Learned estimates of DFT results (not first-principles results).

Fd-3m LaRu2(111) on P63/mmc Hf2S(10-10) by ML-r2SCAN+rVV10 (remark: this method failed a lab check) => work per unit area to separate the interface into two free surfaces 2.60 J/m^2
I4/mmm In(101) on P63/mmc BaAgSb(0001) by ML-r2SCAN+rVV10 (remark: this method failed a lab check) => work per unit area to separate the interface into two free surfaces 0.75 J/m^2
α-CaF2 (111)/D03 triiron silicide (100) by ML-r2SCAN+rVV10 (remark: this method failed a lab check) => work per unit area to separate the interface into two free surfaces 0.77 J/m^2
rhombohedral diyttrium carbide (0001)/hexagonal Nb4AlC3 (0001) by ML-r2SCAN+rVV10 (remark: this method failed a lab check) => work per unit area to separate the interface into two free surfaces 2.99 J/m^2
cubic lithium telluride (110)/orthorhombic GeAsSe (001) by ML-r2SCAN+rVV10 (remark: this method failed a lab check) => work per unit area to separate the interface into two free surfaces 0.21 J/m^2
I4/m Ti5Se4(100) on Pm-3m NdCd(100) by ML-r2SCAN+rVV10 (remark: this method failed a lab check) => work per unit area to separate the interface into two free surfaces 1.45 J/m^2
hexagonal Ti2AlC (0001)/orthorhombic barium magnesium fluoride (010) by ML-r2SCAN+rVV10 (remark: this method failed a lab check) => work per unit area to separate the interface into two free surfaces 0.88 J/m^2
P4/nmm LaOCl(001) on F-43m InP(110) by ML-r2SCAN+rVV10 (remark: this method failed a lab check) => work per unit area to separate the interface into two free surfaces 0.33 J/m^2
P42/mnm RuO2(100) on Pbcn CaNb2O6(010) by ML-r2SCAN+rVV10 (remark: this method failed a lab check) => work per unit area to separate the interface into two free surfaces 1.56 J/m^2
P4/mmm TiAl(110) on P-1 Ca2V2O7(101) by ML-r2SCAN+rVV10 (remark: this method failed a lab check) => work per unit area to separate the interface into two free surfaces 1.63 J/m^2
tetragonal lithium cyanamide (101)/cubic lithium bromide (100) by ML-r2SCAN+rVV10 (remark: this method failed a lab check) => work per unit area to separate the interface into two free surfaces 0.38 J/m^2
scheelite hafnium germanate (001)/monoclinic Bi2Se3O10 (11-1) by ML-r2SCAN+rVV10 (remark: this method failed a lab check) => work per unit area to separate the interface into two free surfaces 0.64 J/m^2
cubic TiRu (100)/trigonal Sb2Te (0001) by ML-r2SCAN+rVV10 (remark: this method failed a lab check) => work per unit area to separate the interface into two free surfaces 2.89 J/m^2
tetragonal TaRu (101)/cubic perovskite rubidium calcium fluoride (110) by ML-r2SCAN+rVV10 (remark: this method failed a lab check) => work per unit area to separate the interface into two free surfaces 1.28 J/m^2
antifluorite sodium oxide (111)/rhombohedral bismuth selenide (0001) by ML-r2SCAN+rVV10 (remark: this method failed a lab check) => work per unit area to separate the interface into two free surfaces 0.32 J/m^2
P63/mmc Tl(10-11) on P-4m2 AlInP2(100) [zincblende (110)] by ML-r2SCAN+rVV10 (remark: this method failed a lab check) => work per unit area to separate the interface into two free surfaces 0.78 J/m^2
P63/mmc Mg(0001) on P4mm PbTiO3(210) by ML-r2SCAN+rVV10 (remark: this method failed a lab check) => work per unit area to separate the interface into two free surfaces 1.42 J/m^2
rhombohedral MgPSe3 (0001)/B1 magnesium oxide (100) by ML-r2SCAN+rVV10 (remark: this method failed a lab check) => work per unit area to separate the interface into two free surfaces 0.31 J/m^2
hexagonal Ti2AlC (0001)/tetragonal Sr4As2O (001) by ML-r2SCAN+rVV10 (remark: this method failed a lab check) => work per unit area to separate the interface into two free surfaces 1.47 J/m^2
P-4m2 AlInAs2(001) [zincblende (100)] on Fm-3m MnS(100) by ML-r2SCAN+rVV10 (remark: this method failed a lab check) => work per unit area to separate the interface into two free surfaces 0.76 J/m^2
ζ-Fe2N-type divanadium carbide (010)/orthorhombic SrCaSi (001) by ML-r2SCAN+rVV10 (remark: this method failed a lab check) => work per unit area to separate the interface into two free surfaces 2.22 J/m^2
cubic yttrium dihydride (111)/cubic carbon (111) by ML-r2SCAN+rVV10 (remark: this method failed a lab check) => work per unit area to separate the interface into two free surfaces 4.29 J/m^2
cubic carbon (110)/orthorhombic ruthenium diantimonide (010), fit 2 by ML-r2SCAN+rVV10 (remark: this method failed a lab check) => work per unit area to separate the interface into two free surfaces 2.39 J/m^2
bcc chromium (111)/B1 lithium fluoride (100), fit 2 by ML-r2SCAN+rVV10 (remark: this method failed a lab check) => work per unit area to separate the interface into two free surfaces 0.50 J/m^2
cubic zirconium nitride (100)/B2 thorium monotelluride (111) by ML-r2SCAN+rVV10 (remark: this method failed a lab check) => work per unit area to separate the interface into two free surfaces 1.84 J/m^2
D0a Cu3Al (001)/face-centered cubic gold (110), fit 3 by ML-r2SCAN+rVV10 (remark: this method failed a lab check) => work per unit area to separate the interface into two free surfaces 2.74 J/m^2
cubic ScPtSb (110)/orthorhombic HfGeTe4 (010) by ML-r2SCAN+rVV10 (remark: this method failed a lab check) => work per unit area to separate the interface into two free surfaces 0.79 J/m^2
P63/mmc Ti3Al(10-10) on P4/mmm MnPt(101) by ML-r2SCAN+rVV10 (remark: this method failed a lab check) => work per unit area to separate the interface into two free surfaces 4.06 J/m^2
Im-3m Cr(110) on Pm-3m ScRh3(100) by ML-r2SCAN+rVV10 (remark: this method failed a lab check) => work per unit area to separate the interface into two free surfaces 5.27 J/m^2
cubic SrN2O6 (110)/tetragonal copper zinc germanium sulfide (001) by ML-r2SCAN+rVV10 (remark: this method failed a lab check) => work per unit area to separate the interface into two free surfaces 0.25 J/m^2
Pm-3m TmMg(100) on P63/mmc YSF(0001) by ML-r2SCAN+rVV10 (remark: this method failed a lab check) => work per unit area to separate the interface into two free surfaces 1.58 J/m^2
cubic zinc telluride (110)/trigonal hafnium ditelluride (0001) by ML-r2SCAN+rVV10 (remark: this method failed a lab check) => work per unit area to separate the interface into two free surfaces 0.22 J/m^2